These calculated values have been blurred a little, so none is exact.

Within the approximate r2SCAN (VASP, relaxed) approximation, the shift of the electron barrier for Ga for Ge in plane 1 (site 3, with 2 Ti, 1 Ge and 2 Si as neighbours) at a contact of amorphous Ti0.33(Si,Ge)0.67 on Si0.5Ge0.5, sample 3 takes the value 0.3 eV.
The binding energy (positive if they attract) (La_Zr(-1) + W_Hf(-6) → La_Zr–W_Hf(-7)) for the complex formed by a lanthanum substitutional on zirconium and a tungsten substitutional on hafnium in HZO (HfZrO4) (No. 7, an ordered alloy) (remark: La_Zr–W_Hf(-7) may not be converged; some electrons of La_Zr–W_Hf(-7) may be the host's own; the host may rearrange around La_Zr–W_Hf(-7); some electrons of W_Hf(-6) may be the host's own; W_Hf(-6) may not be converged; the host may rearrange around W_Hf(-6)), according to approximate DFT-HSE06, is about -0.50 eV.
Estimated migration barrier (within the (1 0 0) plane) for diffusion of oxygen-site sulfur via oxygen vacancies in monoclinic hafnium oxide (neutral charge state) (approximate DFT-r2SCAN): 3.02 eV.
Approximate DFT-HSE06 | the complex formed by a zinc substitutional on indium and a zinc substitutional on indium in zinc-blende indium phosphide (remark: the host may rearrange around Zn_In–Zn_In(0)) | transition level above valence band (0/-2) | about 0.1 eV
If you need the migration barrier (along [0 1 0]) for diffusion of oxygen-site carbon via oxygen vacancies in θ-alumina (neutral charge state) (remark: r2SCAN's barrier changed by +0.39 eV from the smaller supercell to the larger, so it may not be converged in the cell's size), approximate DFT-r2SCAN gives about 3.58 eV.
Turning to diffusion of interstitial manganese in bulk 2H-tungsten diselenide (2+ charge state, unpaired electrons: 5), the approximate DFT-r2SCAN migration barrier (within the (0 0 1) plane) amounts to about 0.62 eV.
We consider B on N's site next to C on N's site in h-BN (P63/mmc), for which the approximate DFT-HSE06 transition level above valence band (+1/0) is 1.33 eV.
Method: approximate DFT-r2SCAN; property: unrelaxed work of separation; structure: crystalline NbAlN2 on amorphous HfO2 with 7 O/nm² between them (remark: a learned potential made the glass); value: 4.7 J/m².
Method: approximate r2SCAN+rVV10 with HSE06 band edges; property: electron barrier from the lower sheet into the upper; structure: HfNI on phosphorene; value: about 0.31 eV.
The transition level above valence band (-1/-3) for the complex formed by a fluorine substitutional on oxygen and an oxygen-site vacancy in bixbyite scandium oxide, according to approximate DFT-r2SCAN, is 4.9 eV.
For the complex formed by a cadmium substitutional on gallium and a magnesium substitutional on gallium in zinc-blende gallium phosphide (No. 216), the binding energy (positive if they attract) (between neutral defects) expected from approximate DFT-HSE06 is about -0.35 eV.
Going by approximate r2SCAN (VASP, unrelaxed, k points: 4), the shift of the electron barrier for P substituting for Si in atomic plane 4 of the interface between amorphous Ni0.50(Si,Ge)0.50 and Si0.5Ge0.5 (site 1, 4 Si nearest neighbours, sample 3) should be -0.61 eV.
For the metastable transition level below conduction band (+1/0) for O on N's site next to Si on Al's site in wurtzite AlN (P63mc), the approximate DFT-HSE06 value is 1.67 eV.
